Surrogate-model predictions

According to ML-HSE06, sulfur replacing an oxygen atom paired with antimony replacing a gallium atom in β-Ga2O3 has an association energy for S_O(+4) + Sb_Ga(+2) → S_O–Sb_Ga(+6) of -2.25 eV.